Approximate values from a learned model for possibly hypothetical materials (not calculations).

* glassy 70La2O3–30Al2O3 (mol%): ML-r2SCAN with HSE06's shift (remark: a learned potential made the glass; this method failed a lab check) n at 633 nm 1.975
* BaCo2Ge2 in I4/mmm, no. 139: ML-DFT-r2SCAN ZPVE 29.7 meV atom⁻¹
* Sb7La5 in C2/m, no. 12: ML-DFT-r2SCAN single-crystal elastic constant C33 91 GPa
* Sr2Cu2Sn3 in C2/m, no. 12: ML-DFT-r2SCAN R at λ = 550 nm 56.8 %